# ML estimates for real and hypothetical materials (not first-principles results)

Compound; Symmetry; System; Method; Remark; Result
Ca2Mg2GeSi; P4mm; Li on Mg's site; ML-DD-RSH-CAM; further charges may be stable; transition level above valence band (0/-1) 0.0 eV
Co5Ni2Sn2Ge3Pd3; P63/mmc, No. 194; (10-10)-oriented surface; ML-r2SCAN meta-GGA; -; surface energy 1.4 J/m²
La13MgSc5Mo3N22; R3, No. 146; -; ML-r2SCAN meta-GGA; -; shear modulus 74 GPa
melt-quenched amorphous Si9C (mass density 2.411 g cm⁻³); -; -; ML-r2SCAN meta-GGA; a learned potential made the glass; static dielectric constant 18
Ga0.7Hf0.3O1.65/WSe2 monolayer gate stack; -; -; ML-r2SCAN with hybrid band edges; "a learned potential made the glass; this method failed a lab check"; electron barrier 0.1 eV
TaNi3(100) on an InGa3N4(010) [wurtzite (11-20)] substrate; -; -; ML-r2SCAN+rVV10 with HSE06 band edges; this method failed a lab check; electron barrier 0.3 eV
melt-quenched amorphous Al0.6Zr0.27Ti0.13O1.7; -; -; ML-r2SCAN with HSE06's shift; "a learned potential made the glass; this method failed a lab check"; estimated Tauc gap 4.4 eV
BaTeO4; Pbcn; at 300 K; ML-r2SCAN meta-GGA; -; isotopically pure lattice thermal conductivity 2.2 W/(m K)
Ti; P6/mmm; dilute S solute; ML-r2SCAN meta-GGA; -; heat of solution from its element -1.5 eV
CsSnSbSe3; P21/m, No. 11; V_Se^× defect, Se-rich chemical potentials; ML-r2SCAN+rVV10; -; defect formation energy 1.9 eV
HgZnSe2; I-42d, No. 122; Se_Zn defect; ML-r2SCAN+rVV10 with HSE06 band edges; further charges may be stable; transition level above valence band (0/-1) 1.1 eV
wittichenite BiCu3S3; -; -; ML-r2SCAN+rVV10; -; energy of formation -0.3 eV per atom
simonite (TlHgAs3S6); -; -; ML-G0W0 with spin-orbit coupling; -; estimated band gap 2.6 eV
C9H16CuN2O7; P-1, No. 2; -; ML-r2SCAN+rVV10; -; energy of formation -0.5 eV per atom
Ti3Ga4; I4/mmm; Ga and Ti on each other's sites, charge: 0; ML-r2SCAN meta-GGA; -; energy to exchange two nearby atoms 1.7 eV
BiSnSbO6; P312, No. 149; -; ML-HSE06 hybrid DFT; -; energy of formation -1.4 eV per atom
NbRh on 6H-SiC(000-1); -; -; ML-r2SCAN with HSE06 band edges; this method failed a lab check; electron barrier 1.0 eV
Ca2Pd2Zn; C2/c, No. 15; (11-3)-oriented surface; ML-r2SCAN meta-GGA; -; surface energy 0.9 J/m²
Mg2VN3; Cmc21, No. 36; Si_V defect, growth conditions most conducive to defect formation; ML-r2SCAN with HSE06 band edges; further charges may be stable; formation energy with Fermi level in mid gap 0.9 eV
PtSn4 on InGaAs2(001); -; -; ML-r2SCAN with HSE06 band edges; this method failed a lab check; electron barrier 0.0 eV
Ga2Sn2O7; I4/m; -; ML-HSE06 hybrid DFT; -; estimated band gap 3.4 eV
Sc2PtPd; P4/mmm, No. 123; -; ML-r2SCAN meta-GGA; -; shear modulus 43 GPa
BaB2C2; I4/mcm, No. 140; -; ML-r2SCAN meta-GGA; -; static permittivity 20
Re3CoAl4; P4/mmm, No. 123; (110)-oriented surface; ML-r2SCAN meta-GGA; -; work function 4.8 eV
BiMg2O2(AsO4); Cmcm, No. 63; -; ML-HSE06 hybrid DFT; -; electronic permittivity 3.4
La3Al3Pt13Au4; C2/m, No. 12; -; ML-r2SCAN meta-GGA; -; energy of formation -0.9 eV per atom
TaSb2 (tantalum diantimonide); C2/m, No. 12; (20-1)-oriented surface; ML-r2SCAN meta-GGA; -; work function 4.8 eV
Tl(10-10) contact to MoSSe monolayer (S side down); -; -; ML-r2SCAN+rVV10; -; unrelaxed work of separation 0.5 J/m²
melt-quenched amorphous Sb0.39Te0.29Ga0.16S0.16; -; -; ML-r2SCAN with HSE06's shift; "a learned potential made the glass; this method failed a lab check"; estimated Tauc gap 0.6 eV
La3MoS6; P-1, No. 2; (01-1)-oriented surface; ML-r2SCAN+rVV10; -; surface energy 0.7 J/m²
Zr3MnAs; Cmcm, No. 63; (010)-oriented surface; ML-r2SCAN meta-GGA; -; work function 3.7 eV
Zr12Ni2IrRh9; P42/mmc, No. 131; -; ML-r2SCAN meta-GGA; -; plasma frequency 4.5 eV